A fitted model's guesses for real and hypothetical materials.

Formula  Symmetry  System  Theory  Ionization potential [eV]
PAsSe3  Pnma  (0 0 1) face  ML-r²SCAN+D4  5.21
ZnO (zinc monoxide)  P63mc  (11-20) face  ML-r²SCAN+U  6.16
LiScSe2  R-3m  (0001) face  ML-DFT-r2SCAN  4.17
Sr3Ca3CSn5O18  P21/m  (0 1 1) face  ML-DFT-r2SCAN  5.25
Y3BiPdGe3O14  R-3m  (11-20) surface  ML-DFT-r2SCAN  5.51
Lu2MgSnH2S7  Amm2  (0 0 1) face  ML-r²SCAN+rVV10  6.26
Ba3NiGe5O14  P321  (0001) face  ML-DFT-r2SCAN  3.95
Mg3Be3Te2S4  Cmc21  (1 1 0) face  ML-r²SCAN+rVV10  6.23
RbRhS2  R-3m  (10-14) face  ML-r²SCAN+rVV10  3.69
Ca4ZrN4  C2/c  (1 1 -1) face  ML-DFT-r2SCAN  2.50
ordered ZnHf0.125Ti0.875F6  R-3  (10-11) face  ML-DFT-r2SCAN  9.32
Ba2H3(OH)  P21/m  (1 0 0) face  ML-r²SCAN+rVV10  4.62